A fitted model's guesses for real and hypothetical materials (not calculations)

crystal; symmetry; system; theory; remark; result
cesium tantalum fluoride CsTaF6; R-3, rhombohedral; -; ML-DFT-r2SCAN; -; static dielectric constant 5.74
cesium rubidium titanium oxide Cs16Rb2Ti4O17; P-1, triclinic; -; ML-DFT-r2SCAN; -; formation energy -2.11 eV per atom
amorphous Te-Ge-As-Se (23 at.% Ge, 21 at.% As and 21 at.% Se, balance Te); -; -; ML-r2SCAN+rVV10; a learned potential made the glass; formation energy 0.01 eV/atom
LiNiCr(PO4)2; Cm; -; ML-r2SCAN+U; -; hole mass 7.4 m_e
BiOI2 (2L); -; -; ML-r2SCAN+rVV10; this method failed a lab check; work of separation 0.244 J/m²
I-42d AgGaTe2(101) on R-3 ZnGeO3(0001); -; -; ML-r2SCAN+rVV10; this method failed a lab check; work of separation 0.50 J/m²
C16H18ClScO; P-1, triclinic; -; ML-DFT-HSE06; -; estimated band gap 4.17 eV
potassium scandium fluoride K2ScF5; C2/m, monoclinic; -; ML-DFT-r2SCAN; -; formation energy -3.68 eV per atom
amorphous Ge17Si18Se65; -; -; an ML model of a learned potential; -; density 3.51 g/cm³
fcc Cu (111) on rhombohedral Sr3P2O8 (0001); -; -; ML-r2SCAN+rVV10; this method failed a lab check; work of separation 0.51 J/m²
nickel gold arsenide Ni5Au2As; I4/mmm, tetragonal; -; ML-r2SCAN+rVV10; -; shear modulus 55 GPa
HoIrSn intermetallic; P-62m, hexagonal; neutral vacant Ho site, Ho-rich; ML-DFT-r2SCAN; -; formation energy 4.10 eV
LaPd2Hg3 intermetallic; P6/mmm, hexagonal; (10-11) surface; ML-DFT-r2SCAN; -; work function 4.04 eV
Mg2CdCaO4; I-42m; -; ML-DFT-r2SCAN; -; electronic permittivity 3.38
V3SbTe2; Cmcm, orthorhombic; (001) surface; an ML model of the study of adsorption in HSE06 (starting from r2SCAN's structures); -; adsorption energy of CO by HSE06 -1.59 eV
Im-3m Ta(110) on Pmc21 AlGaN2(010) [wurtzite (10-10)]; -; -; ML-r2SCAN+rVV10 with HSE06 band edges; this method failed a lab check; electron barrier 1.68 eV
lithium gallium copper sulfide LiGa4Cu3S8; P-1, triclinic; -; ML-DD-r2SCANH with spin-orbit coupling; -; estimated band gap 2.44 eV
amorphous hafnium titanium lutetium scandium oxide (Ti/(Hf+Ti+Lu+Sc) = 0.23, Lu/(Hf+Ti+Lu+Sc) = 0.16, Sc/(Hf+Ti+Lu+Sc) = 0.05); -; -; ML-r2SCAN+rVV10; a learned potential made the glass; density 8.06 g/cm³
monoclinic Nb6C5 (110) contact on hexagonal BeO (0001)B, fit 2; -; -; ML-r2SCAN+rVV10 with HSE06 band edges; this method failed a lab check; electron barrier 4.59 eV
amorphous Se-Sb-P-Ge (33 at.% Sb, 22 at.% P and 10 at.% Ge, balance Se); -; -; ML-r2SCAN+rVV10; a learned potential made the glass; formation energy -0.02 eV/atom
sodium plutonium chloride NaPuCl5; P1, triclinic; -; ML-r2SCAN+rVV10; -; hole mass 7.5 m_e
K2IrBrCl5; I4mm, tetragonal; -; ML-r2SCAN+rVV10; -; plasma frequency 1.29 eV
KBa7Bi3Se3; R3; -; ML-DFT-r2SCAN; -; estimated band gap 1.31 eV
amorphous aluminum tantalum oxide (Ta/(Al+Ta) = 0.29); -; -; ML-r2SCAN+rVV10; a learned potential made the glass; Young's modulus 134 GPa